Calculated results with some random noise added

formula & space group & system & theory & remark & result \\
\hline
4H-SiC & P63mc & (S_C + O_i) complex & approximate HSE & S_C–O_i(+2) is lower with its parts further apart & binding energy of the complex (S_C^{2+} + O_i^{0} ⇌ (S_C-O_i)^{2+}, positive = bound) 0.36 eV \\
alpha-quartz SiO2 & P3221 & (C_Si + Cu_i) complex & approximate HSE & the host may rearrange around C_Si–Cu_i(-1); C_Si–Cu_i(-2) can rearrange into a lower defect; the host may rearrange around C_Si–Cu_i(-2); some electrons of C_Si–Cu_i(-2) may be the host's own; C_Si–Cu_i can rearrange into a lower defect & (-/2-) thermodynamic transition level above the valence band edge 7.36 eV \\
diamond-cubic Ge & - & (N_Ge + H_i) complex & approximate HSE & - & binding energy of the complex (neutral pair from neutral constituents, positive = bound) 2.11 eV \\
zinc-blende SiGe & F-43m & P on Ge's site next to Sb on Si's site, an ordered alloy & approximate HSE & P_Ge–Sb_Si(+2) can rearrange into a lower defect & binding energy of the complex (Fermi energy at mid-gap, positive = bound) 0.05 eV \\
theta-Al2O3 & - & (F_O + Va_Al) complex & approximate HSE & - & binding energy of the complex (F_O^{+} + Va_Al^{2-} ⇌ (F_O-Va_Al)^{-}, positive = bound) 1.77 eV \\
monoclinic ZrO2 & - & (C_O + Nb_Zr) complex & approximate HSE & - & binding energy of the complex (neutral pair from neutral constituents, positive = bound) 1.86 eV \\
hexagonal BN & - & (Mg_B + H_i) complex & approximate HSE & - & binding energy of the complex (neutral pair from neutral constituents, positive = bound) 5.11 eV \\
bixbyite Sc2O3 & - & (F_O + F_O) complex & approximate HSE & - & (-/2-) thermodynamic transition level above the valence band edge 6.07 eV \\
monoclinic HfO2 & P21/c & Nb on Hf's site next to interstitial H & approximate HSE & - & binding energy of the complex (Nb_Hf^{+} + H_i^{-} ⇌ (Nb_Hf-H_i)^{0}, positive = bound) 0.81 eV \\
diamond cubic Si & - & (Au_Si + Li_i) complex & approximate HSE & - & binding energy of the complex (Au_Si^{0} + Li_i^{+} ⇌ (Au_Si-Li_i)^{+}, positive = bound) 0.68 eV \\
InGaZnO4 & P2/m & (Ga_Zn + Li_Zn) complex, ordered alloy structure & approximate HSE & - & binding energy of the complex (neutral pair from neutral constituents, positive = bound) 2.95 eV \\
alpha-GaN & - & (As_N + N_i) complex & approximate HSE & As_N–N_i(+3) has rearranged away from the named sites & (3+/+) thermodynamic transition level above the valence band edge 1.52 eV \\
CaF2 & Fm-3m & interstitial gold diffusion, fluorite-type, 1+ charge state & approximate r²SCAN & - & migration barrier for 3D diffusion 1.34 eV \\
beta-Ga2O3 & C2/m & (Mg_Ga + H_i) complex & approximate HSE & - & binding energy of the complex (Fermi energy at mid-gap, positive = bound) 0.97 eV \\
w-AlN & - & (Be_Al + Be_Al) complex & approximate HSE & - & (-/2-) thermodynamic transition level below the conduction band edge 3.74 eV \\
2H-WS2 & P63/mmc & (C_S + C_S) complex & approximate HSE & - & binding energy of the complex (C_S^{-} + C_S^{0} ⇌ (C_S-C_S)^{-}, positive = bound) 0.89 eV \\